Surrogate-model predictions

baddeleyite-type HfO2, Al on Hf's site next to interstitial Cu by ML-HSE06 => binding energy (positive if they attract) (Al_Hf(-1) + Cu_i(-1) → Al_Hf–Cu_i(-2)) 0.47 eV
silicon, interstitial Cu next to interstitial Mn by ML-estimated HSE06 => association energy for Cu_i(0) + Mn_i(0) → Cu_i–Mn_i(0) 0.87 eV
cubic AlAs, arsenic vacancy beside titanium substituting for aluminum by estimated HSE06 => binding energy of the neutral pair 1.23 eV
monoclinic ZrO2, complex of S substituting for O and a F_i interstitial by surrogate HSE06 => binding energy (positive if they attract) (S_O(0) + F_i(-1) → S_O–F_i(-1)) 0.49 eV
4H-SiC (P63mc), C substituting for Si as a nearest neighbour of substitutional Ca on the C site by ML-HSE06 => binding energy (positive if they attract) (C_Si(0) + Ca_C(+2) → C_Si–Ca_C(+2)) 2.61 eV
bixbyite Sc2O3, complex of the Fe-on-Sc substitution and F on the O sublattice at nearest-neighbour separation by ML-estimated HSE06 => charge-conserving binding energy for F_O(+1) + Fe_Sc(+1) → F_O–Fe_Sc(+2) -0.13 eV
beta-Ga2O3, Ge on the Ga site paired with interstitial F by surrogate HSE06 => complex binding energy, Ge_Ga(+1) + F_i(-1) → Ge_Ga–F_i(0) 0.49 eV
wurtzite GaN, interstitial Ga beside La substituting for Ga by estimated HSE06 => binding energy evaluated at the conduction band's bottom 0.52 eV
wurtzite ZnO, Se_O-Zn_i pair by ML-predicted HSE06 => charge-conserving binding energy for Se_O(0) + Zn_i(+2) → Se_O–Zn_i(+2) 0.29 eV
hexagonal La2O3, indium atom occupying a lanthanum site next to silicon at a lanthanum site by ML-HSE06 => binding energy, neutral complex from neutral partners 0.25 eV
MgO (Fm-3m), B atom occupying a Mg site next to an Y atom occupying a Mg site by ML-predicted HSE06 => binding energy associated with B_Mg(-1) + Y_Mg(+1) → B_Mg–Y_Mg(0) 1.23 eV
zinc-blende SiGe, 1NN complex of interstitial F with O at a site normally held by Ge, an ordered alloy by surrogate HSE06 => Fermi-level-dependent binding energy at the valence band's top 1.65 eV